Surrogate-model predictions

* ilmenite-structured ZnTiO3(10−14) covered by TiAl(101): surrogate r2SCAN+rVV10 (remark: this method failed a lab check: a work of adhesion's change between two substrates) separation work 2.1 J/m^2